crystal	functional	remark	result
β-Al$_{0.5}$In$_{0.25}$Ga$_{1.25}$O$_3$/β-Ga$_{0.5}$Al$_{1.5}$O$_3$ heterojunction, coherently strained to ($\bar{2}$01)-oriented β-Ga$_2$O$_3$	an ML model of a dielectric-dependent hybrid+SOC	this method failed a lab check	ΔE$_v$ (β-Al$_{0.5}$In$_{0.25}$Ga$_{1.25}$O$_3$ relative to β-Al$_{1.5}$Ga$_{0.5}$O$_3$) 0.5 eV
Na0.5Ag0.5NbO3/NaSbO3 on SrTiO3(001)	an ML model of a dielectric-dependent hybrid+SOC	this method failed a lab check	ΔE$_v$ (Na$_{0.5}$Ag$_{0.5}$NbO$_3$ relative to NaSbO$_3$) 1.5 eV
β-Ga$_2$O$_3$/β-Al$_{0.25}$In$_{0.5}$Ga$_{1.25}$O$_3$ heterojunction, coherently strained to ($\bar{2}$01)-oriented β-AlGaO$_3$	an ML model of a dielectric-dependent hybrid+SOC	this method failed a lab check	ΔE$_v$ (β-Ga$_2$O$_3$ relative to β-Al$_{0.25}$In$_{0.5}$Ga$_{1.25}$O$_3$) -0.4 eV
SrZrO$_3$/Bi$_{0.5}$La$_{0.5}$InO$_3$ heterojunction, coherently strained to (001)-oriented LaSc$_{0.25}$In$_{0.75}$O$_3$	an ML model of a dielectric-dependent hybrid+SOC	this method failed a lab check	ΔE$_v$ (SrZrO$_3$ relative to La$_{0.5}$Bi$_{0.5}$InO$_3$) -1.1 eV
LaGaO$_3$/Sr$_{0.5}$Ba$_{0.5}$ZrO$_3$ heterojunction, coherently strained to (001)-oriented Ba$_{0.5}$Sr$_{0.5}$TiO$_3$	an ML model of a dielectric-dependent hybrid+SOC	this method failed a lab check	ΔE$_v$ (LaGaO$_3$ relative to Ba$_{0.5}$Sr$_{0.5}$ZrO$_3$) 0.4 eV
β-AlGaO$_3$/β-Ga$_{0.5}$Al$_{1.5}$O$_3$ heterojunction, coherently strained to (001)-oriented β-In$_{0.25}$Ga$_{1.75}$O$_3$	an ML model of a dielectric-dependent hybrid+SOC	this method failed a lab check	ΔE$_v$ (β-AlGaO$_3$ relative to β-Al$_{1.5}$Ga$_{0.5}$O$_3$) 0.2 eV
β-Al1.25Ga0.75O3/β-Ga2O3 on β-Al0.5Ga1.5O3(−201)	an ML model of a dielectric-dependent hybrid+SOC	this method failed a lab check	ΔE$_v$ (β-Al$_{1.25}$Ga$_{0.75}$O$_3$ relative to β-Ga$_2$O$_3$) -0.3 eV
LaSc$_{0.5}$Al$_{0.5}$O$_3$/KSb$_{0.75}$Ta$_{0.25}$O$_3$ heterojunction, coherently strained to (001)-oriented BaTiO$_3$	an ML model of a dielectric-dependent hybrid+SOC	this method failed a lab check	ΔE$_v$ (LaAl$_{0.5}$Sc$_{0.5}$O$_3$ relative to KTa$_{0.25}$Sb$_{0.75}$O$_3$) 0.4 eV
β-In0.5Ga1.5O3/β-Al1.5Ga0.5O3 on β-Al0.5In0.25Ga1.25O3(010)	an ML model of a dielectric-dependent hybrid+SOC	this method failed a lab check	ΔE$_v$ (β-In$_{0.5}$Ga$_{1.5}$O$_3$ relative to β-Al$_{1.5}$Ga$_{0.5}$O$_3$) 0.2 eV
KNb$_{0.75}$Ta$_{0.25}$O$_3$/Pb$_{0.5}$Sr$_{0.5}$ZrO$_3$ heterojunction, coherently strained to (001)-oriented K$_{0.5}$Na$_{0.5}$TaO$_3$	an ML model of a dielectric-dependent hybrid+SOC	this method failed a lab check	ΔE$_v$ (KTa$_{0.25}$Nb$_{0.75}$O$_3$ relative to Sr$_{0.5}$Pb$_{0.5}$ZrO$_3$) -1.0 eV
Ba$_{0.5}$Pb$_{0.5}$Hf$_{0.75}$Ti$_{0.25}$O$_3$/LaScO$_3$ heterojunction, coherently strained to (001)-oriented Y$_{0.5}$Bi$_{0.5}$Ga$_{0.75}$Lu$_{0.25}$O$_3$	an ML model of a dielectric-dependent hybrid+SOC	this method failed a lab check	ΔE$_v$ (Ba$_{0.5}$Pb$_{0.5}$Hf$_{0.75}$Ti$_{0.25}$O$_3$ relative to LaScO$_3$) 0.6 eV
NaNbO$_3$/Ba$_{0.5}$Ca$_{0.5}$Hf$_{0.75}$Ge$_{0.25}$O$_3$ heterojunction, coherently strained to (001)-oriented Ba$_{0.5}$Ca$_{0.5}$Hf$_{0.75}$Ge$_{0.25}$O$_3$	an ML model of a dielectric-dependent hybrid+SOC	this method failed a lab check	ΔE$_v$ (NaNbO$_3$ relative to Ba$_{0.5}$Ca$_{0.5}$Hf$_{0.75}$Ge$_{0.25}$O$_3$) 0.5 eV
KTaO$_3$/BaZrO$_3$ heterojunction, coherently strained to (001)-oriented PbZr$_{0.5}$Hf$_{0.5}$O$_3$	an ML model of a dielectric-dependent hybrid+SOC	this method failed a lab check	ΔE$_v$ (KTaO$_3$ relative to BaZrO$_3$) 0.4 eV
β-AlIn0.5Ga0.5O3/β-Al1.5Ga0.5O3 on β-Al0.25Ga1.75O3(−201)	an ML model of a dielectric-dependent hybrid+SOC	this method failed a lab check	ΔE$_v$ (β-AlIn$_{0.5}$Ga$_{0.5}$O$_3$ relative to β-Al$_{1.5}$Ga$_{0.5}$O$_3$) 0.6 eV
PbHfO3/Ba0.5Ca0.5Zr0.25Hf0.75O3 on GdScO3(001)	an ML model of a dielectric-dependent hybrid+SOC	this method failed a lab check	ΔE$_v$ (PbHfO$_3$ relative to Ba$_{0.5}$Ca$_{0.5}$Zr$_{0.25}$Hf$_{0.75}$O$_3$) 1.3 eV
PbSnO$_3$/LaInO$_3$ heterojunction, coherently strained to (001)-oriented LaAl$_{0.75}$In$_{0.25}$O$_3$	an ML model of a dielectric-dependent hybrid+SOC	this method failed a lab check	ΔE$_v$ (PbSnO$_3$ relative to LaInO$_3$) 0.4 eV
BiLuO$_3$/LaIn$_{0.75}$Sc$_{0.25}$O$_3$ heterojunction, coherently strained to (001)-oriented BaSn$_{0.75}$Ge$_{0.25}$O$_3$	an ML model of a dielectric-dependent hybrid+SOC	this method failed a lab check	ΔE$_v$ (BiLuO$_3$ relative to LaSc$_{0.25}$In$_{0.75}$O$_3$) 0.9 eV
LaGaO$_3$/Ag$_{0.5}$K$_{0.5}$SbO$_3$ heterojunction, coherently strained to (001)-oriented LaAl$_{0.25}$Sc$_{0.75}$O$_3$	an ML model of a dielectric-dependent hybrid+SOC	this method failed a lab check	ΔE$_v$ (LaGaO$_3$ relative to K$_{0.5}$Ag$_{0.5}$SbO$_3$) -0.5 eV
La0.5Bi0.5Al0.5Sc0.5O3/BiYO3 on CaHfO3(001)	an ML model of a dielectric-dependent hybrid+SOC	this method failed a lab check	ΔE$_v$ (La$_{0.5}$Bi$_{0.5}$Al$_{0.5}$Sc$_{0.5}$O$_3$ relative to BiYO$_3$) -0.7 eV
LaScO$_3$/LaY$_{0.25}$Lu$_{0.75}$O$_3$ heterojunction, coherently strained to (001)-oriented PrScO$_3$	an ML model of a dielectric-dependent hybrid+SOC	this method failed a lab check	ΔE$_v$ (LaScO$_3$ relative to LaLu$_{0.75}$Y$_{0.25}$O$_3$) -0.4 eV
La$_{0.5}$Y$_{0.5}$Al$_{0.25}$Sc$_{0.75}$O$_3$/PbTi$_{0.5}$Sn$_{0.5}$O$_3$ heterojunction, coherently strained to (001)-oriented SrTiO$_3$	an ML model of a dielectric-dependent hybrid+SOC	this method failed a lab check	ΔE$_v$ (La$_{0.5}$Y$_{0.5}$Al$_{0.25}$Sc$_{0.75}$O$_3$ relative to PbSn$_{0.5}$Ti$_{0.5}$O$_3$) -0.9 eV
AgNbO$_3$/PbTiO$_3$ heterojunction, coherently strained to (001)-oriented SrTiO$_3$	an ML model of a dielectric-dependent hybrid+SOC	this method failed a lab check	ΔE$_v$ (AgNbO$_3$ relative to PbTiO$_3$) -0.2 eV
KTaO$_3$/K$_{0.5}$Na$_{0.5}$Ta$_{0.25}$Nb$_{0.75}$O$_3$ heterojunction, coherently strained to (001)-oriented KNbO$_3$	an ML model of a dielectric-dependent hybrid+SOC	this method failed a lab check	ΔE$_v$ (KTaO$_3$ relative to K$_{0.5}$Na$_{0.5}$Ta$_{0.25}$Nb$_{0.75}$O$_3$) -0.2 eV
K0.5Na0.5TaO3/Sr0.5Pb0.5TiO3 on La0.5Bi0.5In0.5Lu0.5O3(001)	an ML model of a dielectric-dependent hybrid+SOC	this method failed a lab check	ΔE$_v$ (K$_{0.5}$Na$_{0.5}$TaO$_3$ relative to Sr$_{0.5}$Pb$_{0.5}$TiO$_3$) -0.7 eV
Na$_{0.5}$K$_{0.5}$TaO$_3$/Pb$_{0.5}$Sr$_{0.5}$HfO$_3$ heterojunction, coherently strained to (001)-oriented PrScO$_3$	an ML model of a dielectric-dependent hybrid+SOC	this method failed a lab check	ΔE$_v$ (K$_{0.5}$Na$_{0.5}$TaO$_3$ relative to Sr$_{0.5}$Pb$_{0.5}$HfO$_3$) -0.9 eV
PbSn$_{0.75}$Zr$_{0.25}$O$_3$/LaY$_{0.75}$In$_{0.25}$O$_3$ heterojunction, coherently strained to (001)-oriented SrTiO$_3$	an ML model of a dielectric-dependent hybrid+SOC	this method failed a lab check	ΔE$_v$ (PbZr$_{0.25}$Sn$_{0.75}$O$_3$ relative to LaIn$_{0.25}$Y$_{0.75}$O$_3$) 0.6 eV
BaTi$_{0.75}$Sn$_{0.25}$O$_3$/Sr$_{0.5}$Ba$_{0.5}$HfO$_3$ heterojunction, coherently strained to (001)-oriented NaTaO$_3$	an ML model of a dielectric-dependent hybrid+SOC	this method failed a lab check	ΔE$_v$ (BaSn$_{0.25}$Ti$_{0.75}$O$_3$ relative to Ba$_{0.5}$Sr$_{0.5}$HfO$_3$) 0.4 eV
PbTi$_{0.25}$Hf$_{0.75}$O$_3$/BiScO$_3$ heterojunction, coherently strained to (001)-oriented GdScO$_3$	an ML model of a dielectric-dependent hybrid+SOC	this method failed a lab check	ΔE$_v$ (PbHf$_{0.75}$Ti$_{0.25}$O$_3$ relative to BiScO$_3$) 0.1 eV
PbHfO$_3$/BaTi$_{0.25}$Hf$_{0.75}$O$_3$ heterojunction, coherently strained to (001)-oriented PrScO$_3$	an ML model of a dielectric-dependent hybrid+SOC	this method failed a lab check	ΔE$_v$ (PbHfO$_3$ relative to BaHf$_{0.75}$Ti$_{0.25}$O$_3$) 1.1 eV
CaHfO3/Sr0.5Pb0.5Zr0.25Sn0.75O3 on KTaO3(001)	an ML model of a dielectric-dependent hybrid+SOC	this method failed a lab check	ΔE$_v$ (CaHfO$_3$ relative to Sr$_{0.5}$Pb$_{0.5}$Zr$_{0.25}$Sn$_{0.75}$O$_3$) -0.9 eV
BiGaO$_3$/NaSbO$_3$ heterojunction, coherently strained to (001)-oriented Na$_{0.5}$Ag$_{0.5}$Ta$_{0.5}$Nb$_{0.5}$O$_3$	an ML model of a dielectric-dependent hybrid+SOC	this method failed a lab check	ΔE$_v$ (BiGaO$_3$ relative to NaSbO$_3$) 1.6 eV
β-Ga$_{1.75}$Al$_{0.25}$O$_3$/β-Al$_{0.25}$In$_{0.5}$Ga$_{1.25}$O$_3$ heterojunction, coherently strained to ($\bar{2}$01)-oriented β-Al$_{0.75}$Ga$_{1.25}$O$_3$	an ML model of a dielectric-dependent hybrid+SOC	this method failed a lab check	ΔE$_v$ (β-Al$_{0.25}$Ga$_{1.75}$O$_3$ relative to β-Al$_{0.25}$In$_{0.5}$Ga$_{1.25}$O$_3$) -0.4 eV